Machine-learning estimates, not calculations

Calculations on a defect pair of Cd substituting for Ga and an In vacancy defect in CuAu-type In0.5Ga0.5As (compositionally ordered alloy) with ML-predicted HSE06 yield a binding energy Eb (Cd_Ga′ + Vac_In′ → (Cd_Ga–Vac_In)′′, isolated defects minus complex) of 0.06 eV.